A fitted model's guesses (not simulated directly):

According to ML-r2SCAN with HSE06 band edges, a substitutional carbon impurity at the phosphorus site (CP) in hexagonal Ba3(BO3)P (P63/mmc) (remark: further charges may be stable) has an ε(-/0) − E_v of 1.42 eV.